Surrogate-model predictions for possibly hypothetical materials (not calculations).

amorphous S59Y41 oxide; ML-r²SCAN (remark: a learned potential made the glass); static dielectric constant ε0: 8.6
Ge–Sb–Te glass (72 at.% Ge, 6 at.% Sb and 22 at.% Te); ML-r²SCAN+rVV10 (remark: a learned potential made the glass); E_form: 0.16 eV/atom
NiV2O6 in Pbam, (010) surface; ML-r²SCAN; surface energy γ: 0.48 J/m2
MgNi2Al in I4/mmm; ML-r²SCAN; electrical resistivity at 300 K: 5.0 micro-ohm cm
Ba2Sr2Si20Pt3 in Cm; ML-r²SCAN; modulus of rigidity: 53 GPa
monolayer antimonene on Bi(01-12); ML-r²SCAN+rVV10 with HSE06 band edges (remark: this method failed a lab check); electron injection barrier: 0.72 eV
W (110) coating on ZnAl2O4 (001); ML-r²SCAN+rVV10 with HSE06 band edges; electron injection barrier: 2.36 eV
Ho2MnC4 (011) in Ibam; ML-r²SCAN; workfunction: 2.99 eV
SiO2/HfO2 (amorphous, oxide dipole layer with Li/Zr = 50/50, Li + Zr dose: 10.9×10¹⁴ atoms/cm²); ML-r²SCAN (remark: a learned potential made the glass; this method failed a lab check; the HfO2 is largely crystalline); ΔVt: -0.561 V
Zr3Sc2Nb15C15 in R3m; ML-r²SCAN; estimated bandgap: 0.00 eV
Ra2PbCeO6 in R-3, Pb vacancy, in the growth that favours it most; ML-r²SCAN with HSE06 band edges (remark: further charges may be stable); formation energy (EF = Eg/2): 3.81 eV
CoPt on an a-ZrO2 substrate; ML-r²SCAN (remark: a learned potential made the glass); rigid work of separation: 1.76 J/m2
CsC3N3Se3 in C2/c; ML-HSE; estimated bandgap: 2.35 eV
Ti10CoBi4Rh in Pm-3m; ML-r²SCAN; enthalpy of formation: -0.29 eV/atom
3C-SiC (110)–V3Sn interface; ML-r²SCAN with HSE06 band edges (remark: this method failed a lab check); electron injection barrier: 0.32 eV
Ti (0001) coating on Li2SiO3 (100); ML-r²SCAN+rVV10 with HSE06 band edges; electron injection barrier: 1.72 eV